compound & symmetry & system & functional & remark & result \\
\hline
tetragonal HfAl2Si3(114) slab & I4/mmm & - & an ML model of the study of adsorption in HSE06 (starting from r2SCAN's structures) & - & energy of hydrogen adsorption with the Heyd–Scuseria–Ernzerhof (HSE06) functional -0.5 eV \\
ZnSnSb2 & I-42d & Sn and Zn on each other's sites, charge: 0 & ML-r2SCAN+rVV10 & - & formation energy of a close antisite pair 0.6 eV \\
cubic Cu3TaS4(110)/monoclinic LaTaO4(100) heterojunction, lattice match 3 & - & - & ML-r2SCAN+rVV10 with HSE06 band edges & - & VBO (film relative to the substrate) 2.3 eV \\
monoclinic Ba10Sc3GaSb10(12-2) slab & P2/m & - & ML-r2SCAN & - & IP 3.3 eV \\
orthorhombic CaCu2S2 & Pnma & V_Ca & ML-r2SCAN+rVV10 with HSE06 band edges & further charges may be stable & (0/−1) charge transition level above the VBM 0.0 eV \\
Sc3Bi in contact with a-ZrO2 & - & - & ML-r2SCAN & a learned potential made the glass; this method failed a lab check & effective metal work function 3.5 eV \\
Si3Be in contact with a-SiO2 & - & - & ML-r2SCAN & a learned potential made the glass; this method failed a lab check & effective metal work function 4.0 eV \\
SiTaOxNy glass (Si:Ta = 91:9, O:N = 84:16) & - & - & ML-r2SCAN & a learned potential made the glass & predicted band gap (tail states included) 2.9 eV \\